# Machine-learning estimates (not simulated directly)

C12H16N6Zn [Fddd] by ML-r2SCAN+rVV10 => electron effective mass m* 5.0 m₀
Ba7 Eu2 Mn5 O20 [R-3m] by ML-r2SCAN+U => electron effective mass m* 31 m₀